{"formula": "F8 La1 Sb1", "sg": "P2_1/m, No. 11", "xc": "ML-DFT-r2SCAN", "optical birefringence": 0.03}
{"formula": "K1 P1 S10 Sn4", "sg": "P-1, No. 2", "xc": "ML-DFT-HSE06", "optical birefringence": 0.27}
{"formula": "Ca1 Cd1 S2", "sg": "R-3m, No. 166", "xc": "ML-DFT-r2SCAN", "optical birefringence": 0.02}
{"formula": "Br1 Ca1 Cu1 O3 Sm1", "sg": "P4/nmm, No. 129", "xc": "ML-r2SCAN and HSE06", "optical birefringence": 0.19}
{"formula": "C12H22MgO14", "sg": "C2, No. 5", "xc": "ML-r2SCAN and r2SCAN+rVV10", "optical birefringence": 0.11}
{"formula": "Nb1 O4 Ru1", "sg": "P-1, No. 2", "xc": "ML-HSEsol, of the electrons alone, at long wavelengths", "optical birefringence": 0.36}
{"formula": "Ac1 Ag1 Se2", "sg": "P-3m1, No. 164", "xc": "ML-DFT-r2SCAN", "optical birefringence": 0.06}
{"formula": "Sc11Sb3O24", "sg": "P1", "xc": "ML-DFT-HSE06", "optical birefringence": 0.03}
{"formula": "CaSmCuO3Cl", "sg": "P4/nmm", "xc": "ML-DFT-HSE06", "optical birefringence": 0.18}
{"formula": "Y6MgHg3Ir6O25", "sg": "P-62m", "xc": "ML-DFT-HSE06", "optical birefringence": 0.25}
{"formula": "Sb1 Te1 V1", "sg": "P2_13, No. 198", "xc": "ML-DFT-HSE06", "optical birefringence": 0.01}
{"formula": "Bi1 O4 Zr1", "sg": "P2/c, No. 13", "xc": "ML-DFT-r2SCAN", "optical birefringence": 0.18}
{"formula": "Al12 Mg1 O27 Si4", "sg": "P-3, No. 147", "xc": "ML-DFT-HSE06", "optical birefringence": 0.01}
{"formula": "Sr3NiNb2O9", "sg": "P-3m1", "xc": "ML-r2SCAN+U and HSE06", "optical birefringence": 0.02}
{"formula": "Bi4 O9 Sb2", "sg": "Aem2, No. 39", "xc": "ML-r2SCAN, of the electrons alone, at long wavelengths", "optical birefringence": 0.09}
{"formula": "C13H10ClNO3S", "sg": "P-1", "xc": "ML-r2SCAN, of the electrons alone, at long wavelengths", "optical birefringence": 0.31}
{"formula": "MgMnTe2", "sg": "I-42d", "xc": "ML-r2SCAN and r2SCAN+rVV10", "optical birefringence": 0.01}
{"formula": "BaMg2CrN4", "sg": "Pmn21", "xc": "ML-DFT-r2SCAN", "optical birefringence": 0.10}
{"formula": "CsNiMnF5", "sg": "Imma", "xc": "ML-r2SCAN+U and HSE06", "optical birefringence": 0.01}
{"formula": "C2H5KBr3O3PS2", "sg": "P-1", "xc": "ML-DFT-HSE06", "optical birefringence": 0.13}
{"formula": "Cu2 K4 S1 Te2", "sg": "C2/c, No. 15", "xc": "ML-DFT-r2SCAN", "optical birefringence": 0.35}
{"formula": "B1 F1 O3 Ra1 Zn1", "sg": "P-6, No. 174", "xc": "ML-DFT-r2SCAN", "optical birefringence": 0.07}
{"formula": "Gd1 O48 Sb1 Sn22", "sg": "Cmm2, No. 35", "xc": "ML-PBEsol, on the structure from r2SCAN, of the electrons alone, at long wavelengths", "optical birefringence": 0.06}
{"formula": "ZrTe2O8", "sg": "C2/c", "xc": "ML-DFT-HSE06", "optical birefringence": 0.13}
{"formula": "Ba1 Cr2 O9 Zr1", "sg": "Cm, No. 8", "xc": "ML-HSE06, of the electrons alone, at long wavelengths", "optical birefringence": 0.08}
{"formula": "Ni1 O24 P6 Si4", "sg": "R-3, No. 148", "xc": "ML-DFT-r2SCAN", "optical birefringence": 0.01}
{"formula": "Al2 Ge1 O4", "sg": "Ama2, No. 40", "xc": "ML-r2SCAN, of the electrons alone, at long wavelengths", "optical birefringence": 0.10}
{"formula": "Ba1 Bi2 Ca3 Se1", "sg": "I4mm, No. 107", "xc": "ML-r2SCAN and r2SCAN+rVV10", "optical birefringence": 0.13}
{"formula": "Ca1 Hf1 Se6 Y2", "sg": "C2/m, No. 12", "xc": "ML-DFT-HSE06", "optical birefringence": 0.30}
{"formula": "Al4 Ca4 Cd1 P6 Te2", "sg": "Cm, No. 8", "xc": "ML-r2SCAN and r2SCAN+rVV10", "optical birefringence": 0.10}
{"formula": "Mg3MnFe2Se3O14", "sg": "I4mm", "xc": "ML-DFT-r2SCAN", "optical birefringence": 0.07}
{"formula": "Mg(SCN)Br", "sg": "P21/m", "xc": "ML-DFT-r2SCAN", "optical birefringence": 0.32}